{"compound": "Sr5Mg4Bi", "space_group": "P4/mmm", "method": "ML-r²SCAN", "R(650 nm) [%]": 51}
{"compound": "Hf2In2Ga3", "space_group": "Cmcm", "method": "ML-r²SCAN", "R(650 nm) [%]": 58}
{"compound": "orthorhombic SnV8Al2Se3O", "space_group": "#25", "method": "ML-r²SCAN", "R(650 nm) [%]": 50}
{"compound": "trigonal RhPt8Ni12ZnTi2", "space_group": "#150", "method": "ML-r²SCAN", "R(650 nm) [%]": 66}
{"compound": "hexagonal SnIrAg6", "space_group": "#187", "method": "ML-r²SCAN", "R(650 nm) [%]": 69}
{"compound": "tetragonal AlSc2SrSi3", "space_group": "#137", "method": "ML-r²SCAN", "R(650 nm) [%]": 46}
{"compound": "TiCuGa", "space_group": "P4/mbm", "method": "ML-r²SCAN", "R(650 nm) [%]": 52}
{"compound": "monoclinic Sn5TeP4", "space_group": "#12", "method": "ML-r2SCAN+rVV10", "R(650 nm) [%]": 65}
{"compound": "Ni5SiO2", "space_group": "I4/mcm", "method": "ML-r²SCAN", "R(650 nm) [%]": 55}
{"compound": "cubic Rh7Mg4Ge6", "space_group": "#229", "method": "ML-r²SCAN", "R(650 nm) [%]": 53}
{"compound": "monoclinic Ta4Ti2Ga2GePd9", "space_group": "#6", "method": "ML-r²SCAN", "R(650 nm) [%]": 56}
{"compound": "hexagonal TbSb4B", "space_group": "#191", "method": "ML-r²SCAN", "R(650 nm) [%]": 65}
{"compound": "monoclinic ordered Hg0.2Cd0.8O", "space_group": "#12", "method": "ML-r²SCAN", "R(650 nm) [%]": 22}
{"compound": "tetragonal Ru2In2PdMg5", "space_group": "#127", "method": "ML-r²SCAN", "R(650 nm) [%]": 54}
{"compound": "trigonal InSb2Se3", "space_group": "#164", "method": "ML-r2SCAN+rVV10", "R(650 nm) [%]": 45}
{"compound": "orthorhombic AlScLuB3As4", "space_group": "#55", "method": "ML-r²SCAN", "R(650 nm) [%]": 44}
{"compound": "monoclinic Zn2V", "space_group": "#12", "method": "ML-r²SCAN", "R(650 nm) [%]": 53}
{"compound": "tetragonal AuFeTi2C", "space_group": "#123", "method": "ML-r²SCAN", "R(650 nm) [%]": 49}
{"compound": "tetragonal PtFe2SbTe4", "space_group": "#121", "method": "ML-r2SCAN+rVV10", "R(650 nm) [%]": 47}
{"compound": "tetragonal InPtFe6N", "space_group": "#119", "method": "ML-r²SCAN", "R(650 nm) [%]": 54}
{"compound": "orthorhombic Th3La3Si4", "space_group": "#38", "method": "ML-r²SCAN", "R(650 nm) [%]": 56}
{"compound": "BaCuGaP2", "space_group": "P-42m", "method": "ML-r²SCAN", "R(650 nm) [%]": 36}
{"compound": "orthorhombic GaSc3Si3", "space_group": "#44", "method": "ML-r²SCAN", "R(650 nm) [%]": 49}
{"compound": "HoPd2Zn10", "space_group": "Fmmm", "method": "ML-r²SCAN", "R(650 nm) [%]": 72}
{"compound": "orthorhombic Ga3Zn4Pt4", "space_group": "#71", "method": "ML-r²SCAN", "R(650 nm) [%]": 63}
{"compound": "tetragonal Ir9Fe39In5Sr7", "space_group": "#115", "method": "ML-r²SCAN", "R(650 nm) [%]": 55}
{"compound": "hexagonal Sn9Ni10Fe5B3", "space_group": "#193", "method": "ML-r²SCAN", "R(650 nm) [%]": 54}
{"compound": "monoclinic Zn5Ir2", "space_group": "#15", "method": "ML-r²SCAN", "R(650 nm) [%]": 56}
{"compound": "TaNi3Pd2Pt4", "space_group": "P4/mmm", "method": "ML-r²SCAN", "R(650 nm) [%]": 65}
{"compound": "Ag7Ge", "space_group": "Fm-3m", "method": "ML-r²SCAN", "R(650 nm) [%]": 84}
{"compound": "orthorhombic Ir5RuV6", "space_group": "#65", "method": "ML-r²SCAN", "R(650 nm) [%]": 61}
{"compound": "orthorhombic Sn2Yb", "space_group": "#74", "method": "ML-r²SCAN", "R(650 nm) [%]": 64}